Machine-learning estimates for possibly hypothetical materials:

* ThRh$_2$Se (space group No. 225), (110) slab: ML-r²SCAN γ$_{surf}$ 0.62 J/m^2